Estimates, from a fitted model

# ML-estimated Debye temperature [K]; ML-estimated thermal conductivity [W m⁻¹ K⁻¹]; ML-estimated bulk modulus [GPa]
CeRhIn4.6Sn0.4: 221, 25.6, 80
F2 [P6_3/mmc]: 156, 2.47, 3.9
Sn0.08Mg0.92O: 792, 7.8, 150
Ce2Al2Cd3B3Mo3: 340, 8.7, 130
Ba2Bi4O12SeTe: 222, 0.73, 50
Eu3Zn3Fe6As8: 261, 2.29, 56
CaPt2As2: 210, 20.4, 110
Rh5Au: 382, 87, 240
Fe0.38Pt0.62: 298, 49.9, 240
Ru3Ge7: 384, 4.28, 160
Ca3Ge2O7: 410, 3.06, 80
La2N0.03C2.97: 348, 2.90, 90
Nb0.66Ru1.34: 370, 21.4, 270
Cu2GaBS4: 402, 3.28, 110
Sr2Y(CoO2)4: 399, 2.86, 120
Al0.73Fe0.6538Ni0.2802Si0.336: 574, 17.2, 160